A fitted model's guesses for known or invented materials (not simulated directly)

In0.1875Ga0.8125As0.25Sb0.75/In0.25Al0.125Ga0.625As, coherently strained to (001)-oriented GaSb
functional: ML-HSE06 + spin-orbit coupling
remark: this method failed a lab check
CBO (second layer relative to the first layer): -0.31 eV

amorphous B58Ir42 oxide
functional: ML-r²SCAN with HSE06's shift
remark: a learned potential made the glass; this method failed a lab check
predicted Eg (Tauc): 4.07 eV

monoclinic Sr3BN3 (space group Cc, No. 9), Mn replacing Sr (Mn_Sr)
functional: an ML model of the study of a defect (r²SCAN, against HSE06's band edges, with one trapped carrier's self-interaction removed)
remark: further charges may be stable
defect formation enthalpy at mid-gap EF under the growth conditions most favourable to the defect: 1.31 eV

orthorhombic SiSe2 (space group Ibam, No. 72), B replacing Si (B_Si)
functional: ML-HSE06 hybrid DFT
remark: further charges may be stable
(0/1−) acceptor level above the valence band: 0.72 eV

orthorhombic Ni2PO3N(001) (space group Pnma, No. 62), from the bulk band edges
functional: ML-HSE06 hybrid DFT
ionisation energy: 6.91 eV

triclinic Al3Be2Zn2Li3S10 (space group P1, No. 1)
functional: ML-r²SCAN, without spin-orbit coupling, over all directions
me*: 0.44 m0

hexagonal Ta7LuO19 (space group P-6c2, No. 188)
functional: ML-r2SCAN meta-GGA
me*: 3.0 m0

Be20PoS19 (space group I-4), neutral S vacancy, S-rich
functional: ML-r²SCAN+rVV10
energy of formation: 5.08 eV

rhombohedral HfBaSb2 (space group R-3m, No. 166)
functional: ML-r2SCAN meta-GGA
bulk elastic modulus: 53 GPa

monoclinic TiCaF6 (space group C2/m, No. 12)
functional: ML-r2SCAN meta-GGA
hole effective mass: 6.9 m0

amorphous tellurium scandium oxide (Sc/(Te+Sc) = 0.31)
functional: an ML model of a learned potential
mass density (ρ): 4.43 g/cc

amorphous aluminum tantalum hafnium oxide (Ta/(Al+Ta+Hf) = 0.23, Hf/(Al+Ta+Hf) = 0.07)
functional: ML-r2SCAN meta-GGA
remark: a learned potential made the glass
static relative permittivity εr: 11.5